Surrogate-model predictions

surrogate r²SCAN+rVV10 gives rhombohedral Bi(0001)/tetragonal La2O2Te(101) (remark: this method failed a lab check: work of separation) a work of interfacial separation of 0.4 J/m2.
surrogate r²SCAN+rVV10 gives hexagonal PdTe(10-11)/orthorhombic Cs2Se3(110) (remark: this method failed a lab check: work of separation) a work of interfacial separation of 0.55 J/m2.
surrogate r²SCAN+rVV10 gives face-centered cubic Al(111)/tetragonal Mo5Ge3(101) a work of interfacial separation of 2.97 J/m2.
surrogate r²SCAN+rVV10 predicts that I-42m Cu2ZnSiTe4(110) on Fd-3m ZnGa2O4(110) has a work of interfacial separation of 0.92 J/m2.
surrogate r²SCAN+rVV10 predicts that tetragonal CuAl2(101)/CrB-type NiB(111) has a work of interfacial separation of 2.8 J/m2.
surrogate r²SCAN+rVV10 gives body-centered cubic V(110)/cubic LiCl(100) (remark: this method failed a lab check: work of separation) a work of interfacial separation of 0.54 J/m2.
surrogate r²SCAN+rVV10 predicts that cubic MgAl2O4(110)/rhombohedral NaHoS2(10-14) has a work of interfacial separation of 1.01 J/m2.
surrogate r²SCAN+rVV10 gives B1 ThSe(100)/hexagonal Co(10-10) a work of interfacial separation of 3.17 J/m2.
surrogate r²SCAN+rVV10 gives cubic LaPb3(111)/trigonal Sc2C(0001) a work of interfacial separation of 2.4 J/m2.
surrogate r²SCAN+rVV10 predicts that cubic V3Si(100)/tetragonal Mo5Si3(110) has a work of interfacial separation of 4.39 J/m2.
surrogate r²SCAN+rVV10 predicts that P4/mmm PdHg(110) on Pm-3m K3OI(110) (remark: this method failed a lab check: work of separation) has a work of interfacial separation of 0.38 J/m2.
surrogate r²SCAN+rVV10 predicts that defect chalcopyrite ZnAl2Te4(100)/tetragonal AgAlSe2(101) has a work of interfacial separation of 0.54 J/m2.